Crystal, Space group, System, Method, Remark, Result
Au(111) on top of CaAl₄O₇(111̄), -, -, ML-r²SCAN+rVV10, this method failed a lab check, work per unit area to separate the interface into two free surfaces 0.91 J m-2
Nb4As3, I4/mmm, -, ML-r²SCAN+rVV10, -, G 82 GPa
film of Pb(111) on trigonal boria-structured B₂O₃(011̄1), -, -, ML-r²SCAN+rVV10, this method failed a lab check, reversible work per unit area to separate the interface into two free surfaces 0.22 J m-2
MgCdSn2P4, I-4, -, ML-r2SCAN, -, G 30.3 GPa
YOCoS₅, Cmme, -, ML-r²SCAN+rVV10, -, predicted E_gap 0.14 eV
Mn2Si, P-62m, -, ML-PBEsol, -, electrical resistivity at 300 K 49 uOhm cm
V₈Se, P4₂/mnm, (001) facet, ML-r2SCAN, -, work function 4.11 eV
Li₁₂La₃Cu₄Te₃O₂₃, C2/m, (401̄) facet, ML-r²SCAN+rVV10, -, surface energy 1.06 J m-2
SrLaAuS₃, Cmcm, -, ML-r2SCAN, -, effective hole mass 1.20 m₀
Ga₄PoGe₂Te, P2₁, -, ML-r2SCAN, -, electron band mass 0.055 m₀
Zn0.25Cd0.75Se/Hg0.625Cd0.375S0.875Se0.125 on CdS(001), -, -, ML-HSE06+SOC, this method failed a lab check, conduction band offset Ec(Hg₀.₆₂₅Cd₀.₃₇₅S₀.₈₇₅Se₀.₁₂₅) − Ec(Zn₀.₂₅Cd₀.₇₅Se) -0.75 eV
amorphous Ta40Mg38Sb22 oxide, -, -, an ML model of a learned potential, -, volumetric mass density 5.49 g/cc
a-Ge₁₀Si₇Sb₂₇Te₅₆, -, -, an ML model of a learned potential, -, volumetric mass density 5.51 g/cc
film of Ni(001) on matlockite-structured LaOBr(001), -, -, ML-r²SCAN+rVV10, this method failed a lab check, reversible work per unit area to separate the interface into two free surfaces 0.66 J m-2
a-Ge₁₇Sb₁₀Te₄₃Se₃₀, -, -, ML-r2SCAN, a learned potential made the glass, DC dielectric constant 20.6
SnO₂, C2/m, O vacancy, ML-DD-RSH-CAM, further charges may be stable, charge-state transition level (0/+) referenced to the VBM 3.77 eV